# Values estimated by a neural network for materials that may not exist

ML-r²SCAN+rVV10 gives the cubic GeTe(100)/tetragonal ZnGeAs2(101) interface (remark: this method failed a lab check) a work of separation of 0.64 J/m2.